Estimates, from a fitted model

For each compound: ML-estimated melting point [kelvins]; ML-estimated shear modulus [GPa]; ML-estimated atomic volume [Å³]
P2Ti17 = 1800, 65, 16.7
La2Sn17 = 770, 20.2, 27
CuIn2S3I = 1100, 17.4, 25
Rb3Ba2NdCoF12 = 1100, 23.1, 17.2
La5Dy3O12 = 2500, 55, 16.5
CsErI4 = 1000, 6.2, 45
CeBrO = 1800, 30.9, 21
NaN2As = 1200, 57, 12.6
V0.2Cu0.8LaO3 = 1800, 50, 12.9
thallium(III) selenide (Tl2Se3) = 650, 9.1, 28
FeI3 = 620, 7.8, 36
thallium(I) hydroxide (TlOH) = 540, 7.7, 16.5
GaW3 (Pm-3n) = 2500, 145, 15.3
F10SeZn3 = 750, 21.3, 12.8
InPt = 1500, 49.4, 19.3
Gd26Ni8In9 (P4/mbm) = 1200, 26.7, 26
Ni2As = 1300, 38.3, 12.2
Gd26Ru8Pd9 = 1200, 24.8, 24
SiRhCu = 1400, 73, 12.7
CuHgTeS = 890, 16.4, 24
ClBr = 220, 4.62, 31
Cu0.41Pd1.59 = 1600, 49.3, 14.2
Ba3S2Se = 2100, 25.5, 34